Output of a DFT surrogate for known or invented materials:

Cu<sub>3</sub>SiS<sub>4</sub> (I-42m, No. 121) by ML-HSE => estimated bandgap 0.00 eV
Na<sub>2</sub>SiS<sub>3</sub> (Cmc2<sub>1</sub>, No. 36) by ML-r²SCAN+rVV10 => average electron effective mass 0.90 m_0
SiO<sub>2</sub>/HfO<sub>2</sub> (amorphous, oxide dipole layer with Gd/V = 50/50, Gd + V dose: 3.6×10¹⁴ atoms/cm²) by ML-r²SCAN (remark: a learned potential made the glass; this method failed a lab check; the HfO2 is largely crystalline) => change in threshold voltage -0.259 V
LiBi<sub>3</sub> (P4/mmm, No. 123), (103) facet by ML-r²SCAN+rVV10 => E<sub>vac</sub> − E<sub>F</sub> 4.01 eV
MgIrCd (P63/mmc), (11-20) surface by ML-r²SCAN => E<sub>vac</sub> − E<sub>F</sub> 4.28 eV
PbRu(NH<sub>3</sub>)<sub>4</sub>O<sub>4</sub> (I4<sub>1</sub>/amd, No. 141) by ML-r²SCAN+rVV10 => average electron effective mass 1.88 m_0
amorphous Si48B30P16La6 oxide by ML-r²SCAN+rVV10 (remark: a learned potential made the glass) => formation energy E<sub>f</sub> -2.78 eV atom⁻¹
SrXe<sub>7</sub>I<sub>8</sub>F<sub>56</sub> (C2/m, No. 12), (20-1) facet by ML-r²SCAN+rVV10 => E<sub>surf</sub> 0.17 J/m2
Na<sub>6</sub>CoS<sub>4</sub> (P6<sub>3</sub>mc, No. 186), (11-20) facet, from the bulk band edges by ML-HSE => ionization potential (IP) 3.88 eV
a-In<sub>0.75</sub>Si<sub>0.19</sub>Zn<sub>0.06</sub>O<sub>x</sub> by ML-r²SCAN+rVV10 (remark: a learned potential made the glass) => elastic modulus (E) 99 GPa
WS<sub>2</sub> (0001) [P6<sub>3</sub>/mmc] on a LaMg<sub>3</sub> (100) [Fm-3m] substrate by ML-r²SCAN+rVV10 (remark: this method failed a lab check) => separation work 1.01 J/m2
HoS (100) [Fm-3m] on an As<sub>2</sub>O<sub>5</sub> (100) [P2<sub>1</sub>2<sub>1</sub>2<sub>1</sub>] substrate by ML-r²SCAN+rVV10 (remark: this method failed a lab check) => separation work 4.60 J/m2
Ti<sub>6</sub>Pb<sub>2</sub>O (P-3m1, No. 164), (0001) facet by ML-r²SCAN => E<sub>vac</sub> − E<sub>F</sub> 4.14 eV
Sr<sub>2</sub>ZnIn (P4mm, No. 99) by ML-r²SCAN => estimated bandgap 0.00 eV
YPdSn (P-62m, No. 189), paired Pd-on-Sn and Sn-on-Pd antisites, charge: 0 by ML-r²SCAN => close anti-site pair energy 1.50 eV
a-Po–Al–Sb–Se (66 at.% Po, 13 at.% Al, 15 at.% Sb and 6 at.% Se) by ML-r²SCAN+D3 (remark: a learned potential made the glass) => energy of formation -0.16 eV atom⁻¹